Within ML-r2SCAN+rVV10 with HSE06 band edges, InGaO₃(0001)/InP(100), lattice match 2 is found to have a ΔEv (InGaO₃ relative to InP) of -2.66 eV.

a film of PtSn₂ on CdSe(0001) was studied in ML-DFT (r2SCAN), where its interfacial energy σ equals 0.60 J/m^2.

Within ML-r2SCAN+rVV10 with HSE06 band edges, P63/mmc NiAs(10-11) on P63mc AlN(11-20) (remark: this method failed a lab check) is found to have a ΦBn of 2.96 eV.

amorphous Mg90Ca10 oxide was studied in ML-r2SCAN+rVV10 (remark: a learned potential made the glass), where its density ρ equals 2.92 g cm⁻³.

Within ML-DFT (r2SCAN), Zr solute in Ag at 400 K is found to have a grain boundary segregation free energy of -0.19 eV.

Within ML-r2SCAN+U, BaSr7Fe8O24 (space group Pm-3m) is found to have a modulus of elasticity in shear of 103 GPa.

Pd₅B₂(100) covered by RbNdO₂(10-14) was studied in ML-r2SCAN+rVV10 (remark: this method failed a lab check), where its work of separation equals 1.42 J/m^2.

Within ML-hybrid DFT (HSE06), BaY₂O₄ (space group Fd-3m) is found to have an electronic dielectric constant of 3.44.

Within ML-DFT (r2SCAN), BaTcO3 (space group Ibam) is found to have an average electron effective mass of 1.60 m0.

The (11-23) surface of Ag8InAl7O16 (space group R-3m) was studied in ML-DFT (r2SCAN), where its specific surface energy equals 1.25 J/m^2.

1L-BiOBr supported on Ti₂CCl₂ was studied in ML-r2SCAN+rVV10, where its unrelaxed interfacial cleavage energy equals 0.23 J/m^2.

Within ML-DFT (r2SCAN), Pd₁₁In₅ (space group P2/m) is found to have a bulk modulus B0 of 152 GPa.

Within ML-r2SCAN+rVV10, the (130) surface of Ac2Te2S (space group Cmc21) (from the bulk band edges) is found to have a VBM depth below vacuum of 4.94 eV.

Ca₃SnSe₄ (space group Cmmm) was studied in ML-r2SCAN, averaged at 300 K, over all directions, where its average hole effective mass equals 0.81 m0.

Within ML-DFT (r2SCAN), Rh2Ge on c-BN(110) is found to have an interfacial energy σ of 3.80 J/m^2.

Within ML-hybrid DFT (HSE06), the (100) surface of SmAgTe2 (space group P21/c) (from the bulk band edges) (remark: 4f levels left out) is found to have a VBM depth below vacuum of 5.46 eV.

Within ML-r2SCAN+rVV10, amorphous As27Te68Sb5 (remark: a learned potential made the glass) is found to have a formation energy relative to the pure elements of 0.11 eV per atom.

Cd₄AlPTe₄ (space group Cm) was studied in ML-DFT (r2SCAN), where its static dielectric constant equals 11.0.

the interface of In₀.₃₁₂₅Ga₀.₆₈₇₅As with AlP on In₀.₃₁₂₅Ga₀.₆₈₇₅As(001) was studied in ML-HSE06 + SOC (remark: this method failed a lab check), where its ΔEc (AlP relative to In₀.₃₁₂₅Ga₀.₆₈₇₅As) equals 0.10 eV.

Within an ML model of a learned potential, amorphous Y42Si38Ta20 oxynitride with 33% N is found to have a density ρ of 5.19 g cm⁻³.

Within ML-hybrid DFT (HSE06), interstitial Fe in BaFe2N2 (space group Ibam) (remark: further charges may be stable) is found to have an ε(0/+1) − Ev of 1.05 eV.

Within an ML model of a dielectric-dependent hybrid + SOC, the interface of KTaO₃ with NaSbO₃ on BaTiO₃(001) (remark: this method failed a lab check) is found to have a ΔEc (NaSbO₃ relative to KTaO₃) of -1.34 eV.

Within ML-DFT (r2SCAN), a dilute Ti dopant in La (space group P6₃/mmc) is found to have a heat of solution with respect to the pure elemental solute of 0.84 eV.

NaLa₅Ti₅O₁₈ (space group R3) was studied in ML-DFT-PBEsol, where its predicted Eg equals 2.74 eV.